Estimates for ideal, clean interfaces

Within ML-r2SCAN+rVV10, a film of orthorhombic SnWO₄ (010) on cubic ZnS (110) is found to have a work of separation of 0.39 J/m².
a film of cubic Co₂MnSi (110) on cubic SrHg (110) was studied in ML-r2SCAN+rVV10, where its work of separation equals 2.21 J/m².
Within ML-r2SCAN+rVV10, a film of face-centered cubic Rh (111) on hexagonal Ti (0001) is found to have a work of separation of 6.19 J/m².
Within ML-r2SCAN+rVV10, a film of tetragonal FePd (101) on hexagonal Ti₂GaC (0001) is found to have a work of separation of 4.63 J/m².
Within ML-r2SCAN+rVV10, a film of tetragonal Hf₂Ge (211) on hexagonal MgB₂ (0001) is found to have a work of separation of 5.32 J/m².
Within ML-r2SCAN+rVV10, a film of cubic ZrN (100) on chalcopyrite-type CuPN₂ (101) (remark: this method failed a lab check: work of separation) is found to have a work of separation of 2.67 J/m².
Within ML-r2SCAN+rVV10, a film of hexagonal Al₅C₃N (0001) on cubic CsF (100) is found to have a work of separation of 0.59 J/m².
Within ML-r2SCAN+rVV10, a film of face-centered cubic Al (100) on emplectite BiCuS₂ (001) (remark: this method failed a lab check: work of separation) is found to have a work of separation of 1.04 J/m².
a film of Cu3Au-type VIr₃ (110) on tetragonal InGaSb₂ (100) [zincblende (110)] was studied in ML-r2SCAN+rVV10 (remark: this method failed a lab check: work of separation), where its work of separation equals 3.01 J/m².
Pbcn V2C(110) on Fm-3m ZrC(100) was studied in ML-r2SCAN+rVV10, where its work of separation equals 3.38 J/m².
a film of bct In (110) on cubic TaN (100) was studied in ML-r2SCAN+rVV10, where its work of separation equals 1.15 J/m².
Within ML-r2SCAN+rVV10, P4/mbm Mo3B2(110) on I4/mcm Ta2Ni(110) is found to have a work of separation of 6.03 J/m².
a film of hexagonal WC (10-10) on L12 NbRh₃ (110) was studied in ML-r2SCAN+rVV10, where its work of separation equals 4.91 J/m².
Within ML-r2SCAN+rVV10, a film of B32 LiGa (111) on orthorhombic AuSn₄ (001) is found to have a work of separation of 1.23 J/m².
Fm-3m Au(111) on R-3m SnSb2Te4(0001) was studied in ML-r2SCAN+rVV10 (remark: this method failed a lab check: work of separation), where its work of separation equals 0.76 J/m².
Within ML-r2SCAN+rVV10, a film of B32 LiGa (111) on rhombohedral B₆As (10-11) (remark: this method failed a lab check: work of separation) is found to have a work of separation of 2.04 J/m².